Estimates for ideal, clean interfaces

Task: estimate the ML-predicted r²SCAN+rVV10 result for the Nb2C (100) [Pnma]/BN (110) [F-43m] interface (remark: this method failed a lab check: work of separation).
Answer: work of separation 2.2 J/m²

Q: What does ML-predicted r²SCAN+rVV10 give for Pm-3n V3Ge(100) on I4/m Ti5Se4(110)?
A: The work of separation is 1.9 J/m².

Q: What does ML-predicted r²SCAN+rVV10 give for the LaMg3 (100) [Fm-3m]/Zr3Al3C5 (0001) [P63/mmc] interface?
A: The work of separation is 1.9 J/m².

Q: What does ML-predicted r²SCAN+rVV10 give for the CoSi2 (111) [Fm-3m]/Ag2GeS3 (010) [Cmc21] interface (remark: this method failed a lab check: work of separation)?
A: The work of separation is 1.6 J/m².